| Formula | Symmetry | System | Functional | Remark | Result |
|---|---|---|---|---|---|
| Pm-3m MgPd (100) contact on P3_121 GeO2 (10-11) | - | - | ML-r²SCAN+rVV10 with HSE06 band edges | this method failed a lab check | n-type barrier height 0.31 eV |
| amorphous Tb2O3 on InGaSb2 | - | - | ML-r²SCAN with hybrid band edges | a learned potential made the glass; this method failed a lab check; 4f levels left out | conduction band offset (Tb2O3 relative to InGaSb2) 2.53 eV |
| CaSc2F6 | P-1 | (011) surface, from the bulk band edges | ML-HSE06 | - | E_vac − E_VBM 3.84 eV |
| Sm2CrCu | P21/m | - | ML-r²SCAN | - | B0 55 GPa |
| non-crystalline B4Fe63Zn33 (density 2.596 g/cm³) | - | - | ML-r²SCAN+rVV10 | a learned potential made the glass | elastic modulus (E) 161 GPa |
| SmTiIr6 | P4/mmm | (201) surface | ML-r²SCAN | - | vacuum work function 4.19 eV |
| Mo3Ga on amorphous Al2O3 | - | - | ML-r²SCAN | a learned potential made the glass; this method failed a lab check | EWF 4.07 eV |
| C30H20Cd3N14S12 | P-1, #2 | - | ML-r²SCAN+rVV10 | - | estimated energy gap 2.09 eV |